Pnma praseodymium scandate (101)/Fm-3m strontium sulfide (100) heterointerface by ML-r2SCAN+rVV10 with HSE06 band edges (remark: 4f levels left out) => valence offset (film less substrate) -1.4 eV
I-42d silver gallium sulfide (101)/I4<sub>1</sub>/amd titanium dioxide (101) heterointerface, coincidence cell 2 by ML-r2SCAN+rVV10 with HSE06 band edges => valence offset (film less substrate) 2.5 eV
Im-3 iridium triphosphide (100)/P4/nmm calcium hydride iodide (001) heterointerface by ML-r2SCAN+rVV10 with HSE06 band edges => valence offset (film less substrate) 1.7 eV
Pm-3m Ca<sub>3</sub>PN (100)/Fd-3m germanium (110) heterointerface by ML-r2SCAN+rVV10 with HSE06 band edges => valence offset (film less substrate) -0.5 eV
P3121 GaPO4(10-10) on P21/c As2Se3(010) by ML-r2SCAN+rVV10 with HSE06 band edges => valence offset (film less substrate) -4.5 eV
R3m GeTe(11-20) on I4/mmm KAgO(110) by ML-r2SCAN+rVV10 with HSE06 band edges => valence offset (film less substrate) 1.1 eV
Fm-3m lead telluride (100)/R-3c alumina (01-12) heterointerface by ML-r2SCAN+rVV10 with HSE06 band edges => valence offset (film less substrate) 3.4 eV
Fd-3m carbon (110)/Amm2 barium titanate (010) heterointerface by ML-r2SCAN+rVV10 with HSE06 band edges => valence offset (film less substrate) 1.8 eV
I4/mmm Sr4P2O(101) on F-43m GaSb(110) by ML-r2SCAN+rVV10 with HSE06 band edges => valence offset (film less substrate) -0.7 eV
P2/c gadolinium tantalate (11-1)/I4mm BST50 (110) [perovskite (100)] heterointerface by ML-r2SCAN+rVV10 with HSE06 band edges (remark: 4f levels left out) => valence offset (film less substrate) -0.7 eV
I23 Bi<sub>12</sub>GeO<sub>20</sub> (110)/P-4m2 AlInP<sub>2</sub> (100) [zincblende (110)] heterointerface by ML-r2SCAN+rVV10 with HSE06 band edges => valence offset (film less substrate) -1.3 eV
Fm-3m Cs2SnCl6(111) on Ia-3 Ho2O3(110) by ML-r2SCAN+rVV10 with HSE06 band edges (remark: 4f levels left out) => valence offset (film less substrate) -2.1 eV